Compound; Functional; Remark; n-type barrier height [eV]
Ti in contact with c-BN(001); ML-r2SCAN with HSE06 band edges; this method failed a lab check; 3.09
ZrGa in contact with α-Ga2O3(0001); ML-r2SCAN with HSE06 band edges; this method failed a lab check; 0.16
YZn in contact with GaN(0001); ML-r2SCAN with HSE06 band edges; this method failed a lab check; 0.82
PtGe2 in contact with F-terminated diamond(100); ML-r2SCAN with HSE06 band edges; this method failed a lab check; 1.61
ZrCr2 in contact with Ga2AsSb(001); ML-r2SCAN with HSE06 band edges; this method failed a lab check; 0.09
YH2 on AlN(0001); ML-r2SCAN with HSE06 band edges; this method failed a lab check; 1.18
Ag3Sb in contact with AlN(0001); ML-r2SCAN with HSE06 band edges; this method failed a lab check; 2.03
InP3 in contact with Ge(111); ML-r2SCAN with HSE06 band edges; this method failed a lab check; 0.47
MoNi4 in contact with SiGe(110); ML-r2SCAN with HSE06 band edges; this method failed a lab check; 0.71
TiB in contact with Ge(111); ML-r2SCAN with HSE06 band edges; this method failed a lab check; 0.54
ScNiGa2 in contact with Si(111); ML-r2SCAN with HSE06 band edges; this method failed a lab check; 0.29
LaSn3 in contact with Ge(100); ML-r2SCAN with HSE06 band edges; this method failed a lab check; 0.33
YPt3 in contact with GaAs(100); ML-r2SCAN with HSE06 band edges; this method failed a lab check; 0.58
Hf5Sn3 in contact with AlGaN2(0001); ML-r2SCAN with HSE06 band edges; this method failed a lab check; 0.97
MoNi3 on β-Ga2O3(100); ML-r2SCAN with HSE06 band edges; this method failed a lab check; 0.47
YPt3 on ZnO(0001); ML-r2SCAN with HSE06 band edges; this method failed a lab check; -0.31
Ca5Ag3 in contact with Si(100), with interfacial Se; ML-r2SCAN with HSE06 band edges; this method failed a lab check; 0.27
PtGe2 in contact with 3C-SiC(100); ML-r2SCAN with HSE06 band edges; this method failed a lab check; 0.62
MgCu2 in contact with AlAs(001); ML-r2SCAN with HSE06 band edges; this method failed a lab check; 0.72
Ni2Si on 3C-SiC(110); ML-r2SCAN with HSE06 band edges; this method failed a lab check; 0.60
FeCo2Ga in contact with GaN(0001); ML-r2SCAN with HSE06 band edges; this method failed a lab check; 1.07
Pt3Pb on SiGe(001); ML-r2SCAN with HSE06 band edges; this method failed a lab check; 0.79
ZrB12 in contact with Ga2AsSb(001); ML-r2SCAN with HSE06 band edges; this method failed a lab check; 0.05
MoB in contact with β-Ga2O3(100); ML-r2SCAN with HSE06 band edges; this method failed a lab check; 0.29
Zr3Cu4Si2 in contact with GaP(110); ML-r2SCAN with HSE06 band edges; this method failed a lab check; 1.07
WN in contact with SiGe(100); ML-r2SCAN with HSE06 band edges; this method failed a lab check; 0.61
RuO2 in contact with AlGaSb2(001); ML-r2SCAN with HSE06 band edges; this method failed a lab check; 0.72
CuZn in contact with Si(111); ML-r2SCAN with HSE06 band edges; this method failed a lab check; 0.63
Ru2B3 in contact with O-terminated diamond(111); ML-r2SCAN with HSE06 band edges; this method failed a lab check; 3.39
ZrIr2 in contact with 6H-SiC(000-1); ML-r2SCAN with HSE06 band edges; this method failed a lab check; 0.98
ScIr in contact with Ga2AsSb(001); ML-r2SCAN with HSE06 band edges; this method failed a lab check; -0.05
Ni4B3 in contact with β-Ga2O3(100); ML-r2SCAN with HSE06 band edges; this method failed a lab check; 0.32